amorphous Si87Y13 oxynitride with 72% N; ML-r2SCAN+rVV10 (remark: a learned potential made the glass); modulus of elasticity: 185 GPa
amorphous SiO2-HfO2-MgO-K2O (37.9 mol% HfO2, 8.2 mol% MgO and 2.6 mol% K2O, balance SiO2); ML-r2SCAN+rVV10 (remark: a learned potential made the glass); modulus of elasticity: 85 GPa
amorphous Cu85W8Zr7; ML-DFT-r2SCAN (remark: a learned potential made the glass; the modulus is about 15% above a fully relaxed glass's); modulus of elasticity: 97 GPa
amorphous Ba47Hf42Ti11 oxide; ML-r2SCAN+rVV10 (remark: a learned potential made the glass); modulus of elasticity: 66 GPa
amorphous Mg0.43Si0.42B0.15O1.36N0.09; ML-r2SCAN+rVV10 (remark: a learned potential made the glass); modulus of elasticity: 92 GPa
amorphous Ge46As36Sb18; ML-r2SCAN+rVV10 (remark: a learned potential made the glass); modulus of elasticity: 47.9 GPa
amorphous Au92Zr5B3 oxide; ML-r2SCAN+rVV10 (remark: a learned potential made the glass); modulus of elasticity: 57 GPa
amorphous Sn71Pb15Ti10Ga4 oxide; ML-r2SCAN+rVV10 (remark: a learned potential made the glass); modulus of elasticity: 100 GPa